Estimates for ideal, clean interfaces

1. Zr(0001) (P6_3/mmc) deposited on NaI(100) (Fm-3m): ML-predicted r²SCAN+rVV10 (remark: this method failed a lab check: work of separation) ideal work of separation (W_sep) 0.62 J/m2
2. MgAg(100) (Pm-3m) deposited on BiVO4(010) (C2/c): ML-predicted r²SCAN+rVV10 (remark: this method failed a lab check: work of separation) ideal work of separation (W_sep) 1.71 J/m2
3. Cu(100) (Fm-3m) deposited on NdAlO3(01-12) (R-3c): ML-predicted r²SCAN+rVV10 (remark: this method failed a lab check: work of separation) ideal work of separation (W_sep) 1.09 J/m2
4. TiO(20-1) (C2/m) deposited on TaN(11-20) (P-62m): ML-predicted r²SCAN+rVV10 ideal work of separation (W_sep) 4.07 J/m2
5. I4/mmm BaO2(001) on P-4m2 Ga2AsP(100) [zincblende (110)]: ML-predicted r²SCAN+rVV10 ideal work of separation (W_sep) 0.49 J/m2
6. P42/mmc PtS(101) on R3m GeTe(11-20): ML-predicted r²SCAN+rVV10 ideal work of separation (W_sep) 0.87 J/m2
7. P-31m Ta2N(10-10) on P63/mmc Zn(10-10): ML-predicted r²SCAN+rVV10 ideal work of separation (W_sep) 2.82 J/m2
8. Y3Ge5(011) (Fdd2) deposited on NbIr(100) (P4/mmm): ML-predicted r²SCAN+rVV10 ideal work of separation (W_sep) 3.5 J/m2